Crystal & Symmetry & Theory & Result \\
\hline
Ti5Fe2Ru8Sn2As3 & C2/m & ML-r²SCAN+rVV10, quasi-harmonic to first order & mean linear thermal expansion at 300 K by r2SCAN 7.5 10⁻⁶/K \\
Ca7Si5P10 & I-42d & ML-r2SCAN meta-GGA & mean linear thermal expansion at 300 K 11.8 ppm/K \\
Y$_2$MgN (yttrium magnesium nitride) & Pmmn & ML-r²SCAN, quasi-harmonic to first order & mean linear thermal expansion at 300 K by r2SCAN 10.6 10⁻⁶/K \\
Hf$_6$VIn$_5$CuO$_{22}$ & Cmcm & ML-r2SCAN meta-GGA & mean linear thermal expansion at 300 K 5.9 ppm/K \\
BaNi$_4$P$_2$ (barium nickel phosphide) & R$\bar{3}$m & ML-r²SCAN+rVV10 & mean linear thermal expansion at 300 K 12.4 ppm/K \\
Ti$_2$Si (titanium silicide) & I4/mcm & ML-r2SCAN meta-GGA & mean linear thermal expansion at 300 K 7.5 ppm/K \\
Ta$_5$TiInMo$_{11}$ intermetallic & C2/m & ML-r2SCAN meta-GGA & mean linear thermal expansion at 300 K 6.0 ppm/K \\
C12H10Hg & P21/c & ML-r²SCAN+rVV10, quasi-harmonic to first order & mean linear thermal expansion at 300 K by r2SCAN 22.2 10⁻⁶/K \\
Y2FeMnO6 & P21/c & ML-r²SCAN+U & mean linear thermal expansion at 300 K 8.6 ppm/K \\
GaBAs2O8 & P2/c & ML-r²SCAN, quasi-harmonic to first order & mean linear thermal expansion at 300 K by r2SCAN 6.3 10⁻⁶/K \\
Zr$_3$Ir$_4$Al intermetallic & P4/mmm & ML-r²SCAN, quasi-harmonic to first order & mean linear thermal expansion at 300 K by r2SCAN 8.0 10⁻⁶/K \\
Pr2RuMoO8 & C2 & ML-r²SCAN, quasi-harmonic to first order & mean linear thermal expansion at 300 K by r2SCAN 8.6 10⁻⁶/K \\